Compound & Space group & Case & Functional & Remark & Result \\
\hline
LiCaBi & F-43m, #216 & Ca_Li–Li_Ca double antisite, charge: 0 & ML-r²SCAN & - & energy to exchange two nearby atoms 1.07 eV \\
Cu2MnSiSe4 & I-42m, #121 & - & ML-r²SCAN+rVV10 & - & mean linear thermal expansion at 300 K 8.3 ppm/K \\
SrCaMg2O4 (010) & P21/m, #11 & - & ML-RPBE & - & adsorption energy of C by RPBE 4.40 eV \\
Sc3CrRu4 & P4/mmm, #123 & Cr_Ru–Ru_Cr double antisite, charge: 0 & ML-r²SCAN & - & energy to exchange two nearby atoms 0.22 eV \\
RhGeCl6 & P-1 & - & ML-r²SCAN & - & electron effective mass 5.4 m_e \\
MgIn3SnP5 & P1 & - & ML-r²SCAN+rVV10 & - & mean lattice thermal conductivity with one isotope of each element at 300 K by the Boltzmann equation in r2SCAN 23.3 W/(m K) \\
Hg0.1875Zn0.8125S0.25Se0.75/Ge on GaAs(001) & - & - & ML-HSE06 + SOC & this method failed a lab check & hole barrier from the first layer into the second -1.29 eV \\
InAs/Cd0.375Mg0.625S0.125Se0.875 heterojunction on a (001) InAs substrate & - & - & ML-HSE06 + SOC & this method failed a lab check & hole barrier from the first layer into the second 1.28 eV \\
MoZr3Ru4 (102) & I41/amd, #141 & - & ML-r²SCAN & - & surface energy 2.30 J/m2 \\
BaTiS3 & P21, #4 & - & ML-r²SCAN & without LO-TO splitting & highest zone-center phonon 432 cm-1 \\
Lu on GaSb(110) & - & - & ML-r²SCAN & - & interface energy -2.16 J/m² \\
HTe & P-3m1, #164 & - & ML-HSE06+D3 & - & estimated band gap 0.62 eV \\
AgGaSe2 (110) & I-42d, #122 & from the bulk band edges & ML-r²SCAN+rVV10 & - & ionization potential 5.64 eV \\
SrAl2Cr2S7 & I4/mmm, #139 & - & ML-r²SCAN+U & - & shear modulus 41.5 GPa \\
β-Al0.5Ga1.5O3/β-Al0.75In0.25GaO3 on β-Al1.5Ga0.5O3(−201) & - & - & an ML model of a dielectric-dependent hybrid + SOC & this method failed a lab check & hole barrier from the first layer into the second -0.16 eV \\
BaLaFeSe3 & Cmcm, #63 & - & ML-r²SCAN+rVV10 & - & formation energy -1.78 eV/atom \\
LaY0.25Al0.75O3/PbGe0.75Ti0.25O3 heterojunction on a (001) LaScO3 substrate & - & - & an ML model of a dielectric-dependent hybrid + SOC & this method failed a lab check & electron barrier from the first layer into the second -2.69 eV \\
amorphous In23.9Ga7.7Sn6.9O61.4 & - & - & ML-r²SCAN+rVV10 & a learned potential made the glass & Young's modulus 114 GPa \\
BaSr2Zn3Ni3O9 & P-3m1, #164 & - & ML-HSE06 & - & estimated band gap 3.21 eV \\
amorphous Ta15.7Ga12.1Hf4.9O67.3 & - & - & ML-r²SCAN+rVV10 & a learned potential made the glass & formation energy -2.81 eV/atom \\
Sc4MnB12C6 (010) & Aem2, #39 & - & ML-r²SCAN & - & surface energy 2.25 J/m2 \\
CsDySeS & R3m & - & ML-r²SCAN, quasi-harmonic to first order & - & mean linear thermal expansion at 300 K by r2SCAN 14.4 10⁻⁶/K \\
amorphous Al57Y24Ta19 oxide & - & - & ML-r²SCAN+rVV10 & a learned potential made the glass & density 5.01 g/cm³ \\
CuLi2Ge3 & P4/mmm, #123 & - & ML-r²SCAN & - & estimated band gap 0.00 eV \\